{"compound": "orthorhombic V₅B₂P₂", "space_group": "Cmce", "method": "ML-DFT-HSE06", "estimated E_gap [eV]": 0.00}
{"compound": "Am(CO3)F", "space_group": "P-62m", "method": "ML-DFT-HSE06", "estimated E_gap [eV]": 3.18}
{"compound": "trigonal Y₃Ta₂Te₆SeO", "space_group": "P-3m1", "method": "ML-DFT-HSE06", "estimated E_gap [eV]": 0.00}
{"compound": "monoclinic NaBSeO₅", "space_group": "C2/c", "method": "ML-DD-RSH-CAM with spin-orbit coupling", "estimated E_gap [eV]": 6.17}
{"compound": "orthorhombic TaVW₂S₈", "space_group": "Pmm2", "method": "ML-DFT-HSE06", "estimated E_gap [eV]": 0.04}
{"compound": "orthorhombic ordered CdSe₀.₂₅S₀.₇₅", "space_group": "Pmn2₁", "method": "ML-DFT-HSE06", "estimated E_gap [eV]": 2.04}
{"compound": "orthorhombic Zn₂In₂RhVO₉", "space_group": "Cmcm", "method": "ML-DFT-HSE06", "estimated E_gap [eV]": 2.44}
{"compound": "monoclinic Cu₂C₆N₅Hg₄Br", "space_group": "Cc", "method": "ML-DFT-HSE06", "estimated E_gap [eV]": 2.40}
{"compound": "monoclinic CsTmZnAsP₅", "space_group": "P2₁", "method": "ML-DFT-HSE06", "remark": "4f levels left out", "estimated E_gap [eV]": 1.64}
{"compound": "rhombohedral Sr₆LaAl(BO₃)₆", "space_group": "R-3", "method": "ML-DFT-HSE06", "estimated E_gap [eV]": 6.79}
{"compound": "trigonal Cs₃Si₁₄AgIr₂₁", "space_group": "P-3m1", "method": "ML-DFT-HSE06", "estimated E_gap [eV]": 0.00}
{"compound": "monoclinic BaSr₇Ca₇PbSe₁₆", "space_group": "C2", "method": "ML-DFT-HSE06", "estimated E_gap [eV]": 3.17}